We used a machine-learned model to estimate what the named method would give for every value below; these are not calculations or measurements. Some random noise has been added.

According to estimated r2SCAN, the solute segregation energy (energy with the dopant at its preferred interface site less that with it in the semiconductor) for amorphous Al0.6Nd0.4O1.5 on Si(001) with an extra Ru atom between lattice sites at the interface (remark: an idealized interface; a learned potential made the glass) equals 0.0 eV.
The estimated r2SCAN data give the dopant segregation energy (best interface site relative to the semiconductor interior, negative if the interface is preferred) for interstitial Ti at the buried interface of Hf3Ge2 (U3Si2 type)-covered Ge(110) (remark: an idealized interface) as -2.6 eV.
Modelling N on the Si sublattice sitting between the amorphous HfO2 film and the Si3Ge(001) surface (remark: an idealized interface; a learned potential made the glass) with estimated r2SCAN, one finds that the interfacial segregation energy is about -1.96 eV.
The segregation energy for the PtGe2/Ge(111) heterointerface hosting Sb occupying one Ge site (remark: an idealized interface), according to estimated r2SCAN, is -1.2 eV.
At the estimated r2SCAN level, the segregation energy (dopant energy at the best interface site minus that inside the semiconductor) for one F atom in an interstitial position at the HfN/Si(111) interface (remark: an idealized interface) is about -2.73 eV.
Estimated r2SCAN predicts the segregation energy (dopant energy at the best interface site minus that inside the semiconductor) for one Al atom in an interstitial position at the interface of Si(111) with an overlayer of ErS (relaxed from COD 1527342) (remark: an idealized interface) to be -2.51 eV.
If estimated r2SCAN is used for the Ni (fcc)/Si(001) heterointerface hosting an interstitial vanadium atom (remark: an idealized interface), the resulting segregation energy is about -2.92 eV.
[estimated r2SCAN] The best-site segregation energy for substitutional N at the interface that Si(111) forms with NiGe (remark: an idealized interface) is -1.91 eV.
For a system consisting of an interstitial Ru atom at the interface of NiGe on Si(001) (remark: an idealized interface), the estimated r2SCAN dopant segregation energy (positive if the dopant prefers the semiconductor interior to every interface site) is about -2.3 eV.
Result for an extra Al atom between lattice sites at the boundary between Si(110) and a film of Sr (remark: an idealized interface), estimated r2SCAN level, bulk-to-interface segregation energy: -2.5 eV.
